Estimated by a model fitted to DFT

| compound | theory | remark | work of separation [J/m²] |
|---|---|---|---|
| Li (100) covered by Ti3InN (100) | ML-estimated r2SCAN+rVV10 | - | 1.6 |
| Os (0001) on a TiO2 (110) (rutile type) substrate | ML-estimated r2SCAN+rVV10 | this method failed a lab check: a work of adhesion's change between two substrates | 1.4 |
| P-3m1 NiTe2(0001) on Fm-3m Rb2PtCl6(111) | ML-estimated r2SCAN+rVV10 | this method failed a lab check: work of separation | 0.3 |
| SrCu2O2 (100) covered by TiIr3 (111) | ML-estimated r2SCAN+rVV10 | this method failed a lab check: work of separation | 2.1 |
| RbCl (100) covered by ZrC (100) | ML-estimated r2SCAN+rVV10 | this method failed a lab check: work of separation | 0.4 |
| CuS (0001) covered by Ti (10-10) | ML-estimated r2SCAN+rVV10 | - | 4.5 |
| PdSi (111) covered by Ni3B (010) | ML-estimated r2SCAN+rVV10 | - | 4.7 |
| CaI2 (0001) covered by TiRu (110) | ML-estimated r2SCAN+rVV10 | this method failed a lab check: work of separation | 0.3 |
| MgF2 (101) covered by PdTe2 (0001) | ML-estimated r2SCAN+rVV10 | this method failed a lab check: work of separation | 0.2 |
| Sb2Se3 (100) covered by Mg2Sn (110) | ML-estimated r2SCAN+rVV10 | - | 0.5 |
| Ca4As2O (001) covered by SrPd5 (0001) | ML-estimated r2SCAN+rVV10 | this method failed a lab check: work of separation | 2.2 |
| YH2 (111) covered by PtSn2 (110) | ML-estimated r2SCAN+rVV10 | - | 1.5 |
| AlAs (100) covered by AlGaAs2 (001) [zincblende (100)] | ML-estimated r2SCAN+rVV10 | - | 1.9 |
| Co (0001) on a fluorite-structured CdF2 (110) substrate | ML-estimated r2SCAN+rVV10 | this method failed a lab check: a work of adhesion's change between two substrates | 1.1 |
| Os (0001) on a FeB-structured HfSi (111) substrate | ML-estimated r2SCAN+rVV10 | this method has passed no lab check, and failed one on pairs that react | 4.2 |
| P-43m Cu3VS4(110) on F-43m GaP(110) | ML-estimated r2SCAN+rVV10 | - | 1 |